# Machine-learning estimates (not first-principles results)

ML-r2SCAN run on Pd6Si2As [P-62m], interchange of one Si atom and one Pd atom, charge: 0 finished: energy to exchange two nearby atoms = 2.2 eV
ML-r2SCAN+rVV10 run on Bi2Mo3Te3 [P21/m], (101) surface finished: surface energy = 0.2 J/m²
ML-r2SCAN+rVV10 with HSE06 band edges run on InS(100) [Pnnm]/AlGaN2(010) [Pmc21] [wurtzite (10-10)] heterojunction finished: valence offset (film less substrate) = 0.3 eV
ML-r2SCAN with HSE06's shift run on a-HfBaBOx (Hf:Ba:B = 51:28:21) (remark: a learned potential made the glass; this method failed a lab check) finished: estimated Tauc gap = 5.6 eV
ML-r2SCAN+rVV10 run on MgHg2Be2Te5 [I-4m2], (116) surface, from the bulk band edges finished: ionization potential = 5.2 eV
ML-HSE06 run on beta-Zr2N2S, (10-10) surface, from the bulk band edges finished: ionization potential = 5.7 eV
ML-r2SCAN run on YNb(PO4)2(SO4) [Cc] finished: hole mass = 5 m_e
ML-HSE06 run on CaSn(BO3)2 [R-3], Be on B's site (remark: further charges may be stable) finished: transition level above valence band (0/-1) = 1.4 eV
ML-r2SCAN run on BaAu on amorphous Al2O3 with 7 O/nm² between them (remark: a learned potential made the glass) finished: unrelaxed work of separation = 2.4 J/m²
ML-r2SCAN with HSE06 band edges run on Au2Bi contact to InAlP2(001) (remark: this method failed a lab check) finished: electron barrier = 1.3 eV
ML-r2SCAN run on Na2CuP [Pnma], (120) surface finished: surface energy = 0.5 J/m²
ML-HSE06, on the structure from r2SCAN run on Ac4Si3P2O17 [P1] finished: electronic permittivity in HSE06 = 3.0